ML estimates (not simulated directly)

With ML-r2SCAN meta-GGA, we obtain for the (10-14) surface of NaAlSi3O8 (space group R-3m) an ionization potential (IP) of 6.6 eV. Calculations on a Co(0001) contact to SnS<sub>2</sub> monolayer with ML-r2SCAN+rVV10 with HSE06 band edges (remark: this method failed a lab check) yield an n-type barrier height of 0.4 eV. With ML-r2SCAN meta-GGA, we obtain for a (112)-oriented WPdNi<sub>2</sub> surface (space group I4/mmm, tetragonal) a WF of 5.1 eV. Calculations on a neutral vacant actinium site in TmAcSc<sub>2</sub>O<sub>6</sub> (space group Pmc2<sub>1</sub>, orthorhombic) (Ac-rich) with ML-r2SCAN meta-GGA yield a defect formation energy of 12.5 eV.